Surrogate-model predictions

We ran surrogate HSE on F on O's site next to Te on O's site in monoclinic HfO2 in P21/c (remark: shallow levels aren't counted) and found that its E(7+/5+) - E_VBM is 0.69 eV.
We ran estimated HSE on a defect pair of As replacing N and the O interstitial in β-silicon nitride (remark: shallow levels aren't counted) and found that its E(2+/+) - E_VBM is 0.81 eV.
We ran ML-predicted HSE on a defect pair of C replacing Sc and In replacing Sc in bixbyite scandia (remark: shallow levels aren't counted) and found that its E(3+/2+) - E_VBM is 0.05 eV.
We ran ML-predicted HSE on a defect pair of Hf replacing Zr and Na replacing Zr in baddeleyite (zirconium dioxide) (remark: shallow levels aren't counted) and found that its E(+/-) - E_VBM is 0.71 eV.
We ran ML-estimated HSE on Mn on Ce's site next to Sb on Ce's site in ceria (CeO2) in Fm-3m (remark: shallow levels aren't counted) and found that its E(+/0) - E_VBM is 1.74 eV.
We ran ML-estimated HSE on Ag on Si's site next to F on Si's site in diamond cubic Si in Fd-3m (remark: shallow levels aren't counted) and found that its E(0/-) - E_VBM is 0.92 eV.
When a defect pair of Sn replacing Al and Ti replacing Al in alpha-aluminum oxide in R-3c, no. 167 is calculated with ML-predicted HSE (remark: shallow levels aren't counted), the E(-/2-) - E_VBM is 6.77 eV.
We ran ML-predicted HSE on Mn on Sn's site next to Si on Sn's site in rutile SnO2 in P42/mnm (remark: shallow levels aren't counted) and found that its E(0/-) - E_VBM is 2.48 eV.
When Al on Ca's site next to As on F's site in CaF2 in Fm-3m is calculated with surrogate HSE (remark: shallow levels aren't counted), the E(3+/2+) - E_VBM is 2.97 eV.
We ran ML-HSE on a defect pair of S replacing O and Se replacing O in alpha-quartz germania (remark: shallow levels aren't counted) and found that its E(+/0) - E_VBM is 2.07 eV.
When a defect pair of Ge replacing Si and La replacing Si in disilicon dinitride oxide in Cmc21, no. 36 is calculated with ML-HSE (remark: shallow levels aren't counted), the E(+/0) - E_VBM is 0.95 eV.
We ran surrogate HSE on a defect pair of P replacing C and Pd replacing C in 4H-silicon carbide (remark: shallow levels aren't counted) and found that its E(2+/+) - E_VBM is 0.89 eV.
When Mg on C's site next to interstitial O in C in Fd-3m is calculated with estimated HSE (remark: shallow levels aren't counted), the E(-/2-) - E_VBM is 4.21 eV.
We ran ML-estimated HSE on a defect pair of Ti replacing Ga and a Ga vacancy defect in 3C-gallium(III) phosphide (remark: shallow levels aren't counted) and found that its E(0/-) - E_VBM is 0.48 eV.
We ran ML-estimated HSE on a defect pair of Li replacing Al and Sr replacing La in rhombohedral perovskite LAO (remark: shallow levels aren't counted) and found that its E(0/-) - E_VBM is 0.68 eV.
We ran ML-estimated HSE on a defect pair of Re replacing Si and the C interstitial in zircon-type ZrSiO4 (remark: shallow levels aren't counted) and found that its E(2+/+) - E_VBM is 2.72 eV.